Estimates, from a fitted model

For each compound: ML-estimated elastic constant C11 [GPa]; ML-estimated thermal conductivity κ [W/(cm K)]; ML-estimated volume per atom [Å³]; ML-estimated Young's modulus [GPa]; ML-estimated heat of formation [eV/atom]
Pd₀.₈Ni₀.₂, 233 0.78 14.06 159 -0.03
La₂N₂.₆₅₁₄P₀.₂₉₄₆, 179 0.024 17.07 140 -1.50
La₁.₉Nd₀.₁C₂.₉₄₉, 150 0.027 17.21 112 -0.34
Rb₂NaErI₆, 23.8 0.0047 43.1 16.5 -1.65
Fm3̄m Fe₂GaRu, 218 0.18 12.90 193 -0.18
CsZnCl3, 24.7 0.0061 30.5 17.7 -1.88
Ir₂.₉Pt₀.₁Ge₇, 258 0.034 16.33 202 -0.31
Mg4Al2SnGe3O15, 234 0.031 10.50 191 -2.67
Ti(WO₄)₂, 151 0.037 16.56 90 -2.46
LuAs₂Ru₂C, 284 0.073 15.04 180 -0.51
BeP₂, 151 0.38 16.01 163 -0.44
TmB₄.₄₄Al₁.₅₆, 411 0.43 10.29 279 -0.48
LaNi, 70 0.19 22.9 38.9 -0.27
Rh₃Al, 278 0.29 13.70 240 -0.52
PtAs, 210 0.20 17.02 97 -0.43
TmBiSb₂, 90 0.15 27.9 59 -0.59
PbMg₀.₈₁Nb₀.₁₉O₃, 197 0.023 12.62 147 -1.93
Mn2O, 179 0.10 11.64 159 -1.16
Hf0.36Ta0.64, 199 0.18 19.77 111 -0.05
Ti0.15V0.85, 201 0.18 14.30 110 -0.04
Cs₃AgI₄, 23.5 0.0042 45.8 15.7 -1.47
Im3̄m Al₇Pt₃, 256 0.40 15.81 193 -0.81
F4̄3m GaP₀.₉₇Nb₀.₀₃, 128 0.39 20.3 130 -0.51
NbSeV, 209 0.071 16.55 161 -0.65
GaIn2Sb3, 76 0.060 32.2 62 -0.16
Fe₇As₃, 148 0.046 12.82 106 -0.13
Mg₀.₉Mn₀.₁O₂H₂, 139 0.078 8.17 84 -1.84
LiZnF₃, 136 0.036 10.26 97 -2.86
MnGe2, 170 0.11 15.04 151 -0.07
F2, 6.3 0.023 15.15 8.9 -0.22
P6₃/m Si₂.₇Zr₀.₃N₄, 349 0.17 11.15 271 -1.28
Li₀.₅Ni₀.₅, 109 1.0 11.74 90 -0.05